## IrO15Pu2W3 (R3m)
ML-DFT-HSE06 results
predicted VBM–CBM gap: 1.5 eV

## Ni52Fe31Zr17 glass
ML-DFT-r2SCAN results
remark: a learned potential made the glass
density (d): 8.1 g/cc

## B2Cu5Mg3 (P4/mbm), (100) surface
ML-DFT-r2SCAN results
specific surface energy: 1.3 J/m^2

## CrO6U (C2/m)
ML-DFT-r2SCAN results
Tr(κL)/3 of the isotopically pure material at 300 K (BTE, r2SCAN functional): 2.3 W m-1 K-1